ML-r²SCAN predicts that SnTiWOx glass (Sn:Ti:W = 67:26:7) (remark: a learned potential made the glass) has a static dielectric constant ε0 of 17. ML-r²SCAN predicts that Hf4ScTi7Ge36 in P4/mmm, #123 has an E_form of -0.2 eV atom⁻¹. ML-r²SCAN gives HgAlF5 in Cc an estimated energy gap of 3.2 eV. ML-r²SCAN gives RbHSeO3 in P-42m, #111 a mh* of 5 m₀. ML-r2SCAN+rVV10 predicts that Ti (0001) on top of BeO (10−10) (remark: this method failed a lab check) has an interfacial work of separation of 1.4 J m-2. ML-r²SCAN predicts that La4In4PS10Cl in P1, #1 has an estimated energy gap of 2.1 eV. ML-r²SCAN gives AgSc2HS3 in Immm an E_form of -1.4 eV atom⁻¹. ML-r2SCAN+rVV10 predicts that YPtSb (110) [F-43m] with a KBr (100) [Fm-3m] overlayer (remark: this method failed a lab check) has an interfacial work of separation of 0.5 J m-2.